Machine-learning estimates, not calculations

Y2O3 in Ia-3, Ni migration by the vacancy mechanism, bixbyite, on Y's site, paired with a vacancy of Y, charge -2 / ML-HSE06 hybrid DFT / migration barrier: 2.45 eV